Values estimated by a neural network for real and hypothetical materials (not first-principles results)

[ML-r2SCAN+rVV10] PdBiS4 (space group P-1, no. 2): G-modulus = 17.1 GPa